Machine-learned estimates follow: all values approximate what the named method would give, and none is a calculation or measurement. Some random noise has been added.

Turning to the ScSi/Ge (100) heterointerface hosting an extra Ag atom between lattice sites (remark: an idealized interface), the ML-r2SCAN meta-GGA interfacial segregation energy (energy at the preferred interface site, taking the semiconductor interior as zero) amounts to -2.5 eV.
The ML-r2SCAN meta-GGA value of the segregation energy for interstitial Ag at the interface of Si (100) with an overlayer of a-Tb2O3 (remark: an idealized interface; a learned potential made the glass) is -1.5 eV.
ML-r2SCAN meta-GGA puts the dopant segregation energy for a single Zn interstitial at the Si (111) face beneath a layer of Ca2N (remark: an idealized interface) at -1.7 eV.
For reference, the ML-r2SCAN+rVV10 separation energy per unit area (after relaxation, impurity kept on the side that minimizes the energy) for an overlayer of Pb (001) on Y2SiO5 (001) with Zr at 1.08 monolayer coverage at the buried interface (remark: this method failed a lab check: a work of adhesion's change between two substrates) is about 1.1 J m-2.
For a system consisting of the Pd (001)/InTaO4 (-111) interface after the addition of 7.0 atoms of Cl per square nanometre (remark: this method failed a lab check: a work of adhesion's change between two substrates), the ML-r2SCAN+rVV10 relaxed work of separation (cost per unit area of detaching the film, with the impurity on the more favourable face) is about 0.3 J m-2.
Here the segregation energy per atom (most stable interface position minus a position inside the semiconductor) for Sb on Si (111) with the Na_i defect at the interface (remark: an idealized interface) is given by ML-r2SCAN meta-GGA as -2.54 eV.
The binding energy (positive if they attract) (between neutral defects) obtained with ML-HSE06 hybrid DFT for Te on N's site next to Zn on Si's site in beta-Si3N4 (P63/m) is about 5.98 eV.
According to ML-r2SCAN+rVV10, the separation energy per unit area (after relaxation, impurity kept on the side that minimizes the energy) for a film of Ir (001) on Li2SiO3 (100) with 1.1e15 atoms/cm² of N at the interface (remark: this method failed a lab check: a work of adhesion's change between two substrates) equals 0.46 J m-2.
The relaxed interfacial work of separation obtained with ML-r2SCAN+rVV10 for Mg-terminated KMgF3 (001) coated with CuZn (110), with 7.4e14 F atoms per square centimetre at the boundary (remark: this method failed a lab check: a work of adhesion's change between two substrates) is about 0.77 J m-2.
[ML-HSE06 hybrid DFT] The binding energy Eb (energy released on pairing) for neutral pair from neutral constituents for Pt at an interstitial site neighboring Na at an interstitial site (Ptᵢ–Naᵢ) in α-quartz germanium dioxide is 1.9 eV.
For ScB2 (10-11) covered first with an amount of B equivalent to 1.22 ML and then with In (101) (remark: this method has passed no lab check, and failed one on pairs that react), the relaxed film-substrate work of separation expected from ML-r2SCAN+rVV10 is 1.4 J m-2.
For Sb on C's site next to Se on C's site in 4H-SiC (P63mc), the association energy (neutral pair from neutral constituents, energy cost of separating the pair) expected from ML-HSE06 hybrid DFT is -0.1 eV.
The ML-r2SCAN+rVV10 relaxed work of separation (cost per unit area of detaching the film, with the impurity on the more favourable face) for the Rh (001)/corundum-structured Ga2O3 (11-20) interface after the addition of O at a dose of 1.4e15 cm^-2 (remark: this method failed a lab check: a work of adhesion's change between two substrates) is 0.39 J m-2.
